Machine-learning estimates, not calculations

Task: estimate the estimated DFT-HSE06 result for Ba on Zr's site next to Fe on Hf's site in HfZrO4 (Pc) (an ordered alloy).
Answer: E_bind (> 0 is attractive) for (Ba_Zr-Fe_Hf)[2+] formed from Ba_Zr[+] + Fe_Hf[+] 0.65 eV

Q: What does surrogate DFT-HSE06 give for Te on O's site next to W on Hf's site in monoclinic HfO2 (P21/c)?
A: The E_bind (> 0 is attractive) for Fermi level at the host's own trapped hole's level is -2.53 eV.

Q: What does surrogate DFT-HSE06 give for the Lu_Al-V_Al complex in theta-Al2O3 (C2/m, #12)?
A: The E_bind (> 0 is attractive) for (Lu_Al-V_Al)[−] formed from Lu_Al[0] + V_Al[−] is 0.43 eV.

Task: estimate the ML-predicted DFT-HSE06 result for the Ca_In-Hf_In complex in c-In2O3.
Answer: E_bind (> 0 is attractive) for (Ca_In-Hf_In)[+] formed from Ca_In[0] + Hf_In[+] 0.25 eV

Task: estimate the estimated DFT-HSE06 result for the As_Zn-V_Zn complex in ZnTe (F-43m, #216).
Answer: E_bind (> 0 is attractive) for Fermi energy at the valence band edge 0.3 eV

Q: What does estimated DFT-HSE06 give for the Be_Ga-Si_In complex in InGaZnO4 (P2/m, #10) (an ordered alloy)?
A: The E_bind (> 0 is attractive) for neutral defects is 2.6 eV.

Task: estimate the ML-DFT-HSE06 result for N on C's site next to Sn on C's site in 4H-SiC (P63mc).
Answer: E_bind (> 0 is attractive) for Fermi energy at mid-gap 0.27 eV

Q: What does ML-estimated DFT-HSE06 give for the Fe_Ga-Lu_Ga complex in alpha-GaN?
A: The E_bind (> 0 is attractive) for Fermi energy at the conduction band edge is 0.13 eV.

Task: estimate the ML-estimated DFT-HSE06 result for the N_O-F_i complex in MgO (Fm-3m, #225).
Answer: E_bind (> 0 is attractive) for (N_O-F_i)[2+] formed from N_O[+] + F_i[+] 2.51 eV

Q: What does ML-predicted DFT-HSE06 give for Re on Ga's site next to Zn on Ga's site in beta-Ga2O3 (C2/m)?
A: The E_bind (> 0 is attractive) for (Re_Ga-Zn_Ga)[3+] formed from Re_Ga[4+] + Zn_Ga[−] is 1.55 eV.

Q: What does surrogate DFT-HSE06 give for Mg on C's site next to interstitial F in C (Fd-3m)?
A: The E_bind (> 0 is attractive) for (Mg_C-F_i)[−] formed from Mg_C[0] + F_i[−] is 2.72 eV.

Task: estimate the estimated DFT-HSE06 result for the Se_As-Si_Ga complex in zinc-blende GaAs (F-43m, #216).
Answer: E_bind (> 0 is attractive) for Fermi energy at the valence band edge -0.57 eV